Neural-network predictions for possibly hypothetical materials.

Formula, Space group, System, Method, E_vac − E_VBM [eV]
SnSi4, R-3m, "(10-11) surface, from the bulk band edges", ML-DFT-HSE06, 4.8
Na2MnF4(110), I4_1, from the bulk band edges, ML-r²SCAN+U, 5.2
MgCrF6(01-12), R-3, from the bulk band edges, ML-DFT-HSE06, 10.6
Na2SiN2(010), Ibam, from the bulk band edges, ML-DFT-HSE06, 2.8
ordered CrBr0.5Cl1.5(10-1), Pm, from the bulk band edges, ML-DFT-HSE06, 6.5
Mn4AsN8O7, P21/m, "(100) surface, from the bulk band edges", ML-DFT-HSE06, 6.1
Cs3PdH7(301), P4/mbm, from the bulk band edges, ML-DFT-HSE06, 4.3
Li2MgF4(111), P4_122, from the bulk band edges, ML-DFT-HSE06, 10.0